Estimates from a network trained on simulations for real and hypothetical materials.

Calculations on Fm-3m SnF3(100)/F-43m CdTe(110) with ML-r2SCAN+rVV10 with HSE06 band edges yield a conduction band offset E_c(film) − E_c(substrate) of 0.35 eV.

With ML-r2SCAN, we obtain for Ge3N3Ta2V4 (C2/c, monoclinic) an interconnect figure of merit ρλ of 18.9 ×10⁻¹⁶ Ω m².

Calculations on In2LaRh (Cmcm, orthorhombic) with ML-r2SCAN yield a largest principal value of ω_p of 4.03 eV.

With ML-r2SCAN, we obtain for CaCuP2O7 (P21/c) a predicted derivative of the smallest direct gap with respect to ln V of 0.18 eV.

Calculations on Fe4InSiZn2 (P-4m2, tetragonal) with ML-r2SCAN yield a spin polarisation at the Fermi level of -25 %.

Calculations on Au8Ga2Mn (C2/m, monoclinic) with ML-r2SCAN yield a mean imaginary dielectric constant ε₂ due to interband transitions at wavelengths of 800 to 2500 nm of 52.5.

Calculations on magnesium replacing aluminum in AlCa3N3 (P21/c, monoclinic) with ML-r2SCAN with HSE06 band edges (remark: further charges may be stable) yield a (0/−) level's depth below the conduction band minimum of 3.01 eV.

Calculations on AgRb2SbSe4 (P-1, triclinic) with ML-r2SCAN+rVV10 yield a stiffness coefficient c66 of 8.7 GPa.

With ML-r2SCAN, we obtain for Au4SiSrZn8 (P4mm, tetragonal) a mean imaginary dielectric constant ε₂ due to interband transitions at wavelengths of 800 to 2500 nm of 50.6.

Calculations on B6Co12Gd (R-3m, rhombohedral) with ML-r2SCAN yield a magnitude of the spin polarization at the Fermi level of 31.5 %.

With ML-r2SCAN+rVV10, we obtain for P63/mmc Sr(0001) on P212121 As2O5(101) an interface dipole of -2.52 eV.

Calculations on CdMgN5ScSi2 (P1, triclinic) with ML-HSE06 yield a ρ of 4.39 g/cm^3.